Task: estimate the ML-r2SCAN result for NbNi2Pt8 (C2/m) (remark: without LO-TO splitting).
Answer: highest Γ-point phonon frequency 231 cm⁻¹